Neural-network predictions for materials that may not exist.

Task: estimate the ML-DFT (r2SCAN) result for Ti2Re3Al2 in I4/mmm, No. 139.
Answer: elastic modulus c66 123.8 GPa

Task: estimate the ML-DFT (r2SCAN) result for MgPdPt in Cmcm, No. 63.
Answer: elastic modulus c66 73.6 GPa